ML-r²SCAN+rVV10 with HSE06 band edges gives the fcc Au (100)/monoclinic BiVO₄ (111̄) interface (remark: this method failed a lab check) an n-type SBH of 1.16 eV. ML-r²SCAN+rVV10 with HSE06 band edges predicts that the C15 ScNi₂ (100)/tetragonal Cu₂ZnGeS₄ (001) interface (remark: this method failed a lab check) has an n-type SBH of 0.85 eV. ML-r²SCAN+rVV10 with HSE06 band edges predicts that the bcc Cr (100)/monoclinic SrGa₄O₇ (100) interface (remark: this method failed a lab check) has an n-type SBH of 0.61 eV. ML-r²SCAN+rVV10 with HSE06 band edges predicts that the tetragonal SrGa₄ (101)/cubic CdS (100) interface (remark: this method failed a lab check) has an n-type SBH of 0.21 eV. ML-r²SCAN+rVV10 with HSE06 band edges predicts that the D022 NbGa₃ (101)/tetragonal CuInSe₂ (110) interface (remark: this method failed a lab check) has an n-type SBH of -0.13 eV. ML-r²SCAN+rVV10 with HSE06 band edges predicts that the fcc Ag (110)/tetragonal GeO₂ (100) interface (remark: this method failed a lab check) has an n-type SBH of -0.19 eV. ML-r²SCAN+rVV10 with HSE06 band edges gives the rock-salt TbAs (100)/hexagonal MoS₂ (0001) interface (remark: this method failed a lab check; 4f levels left out) an n-type SBH of 0.25 eV. ML-r²SCAN+rVV10 with HSE06 band edges gives P4/mmm CoPt(001) on Fm-3m LiF(100) (remark: this method failed a lab check) an n-type SBH of 5.58 eV.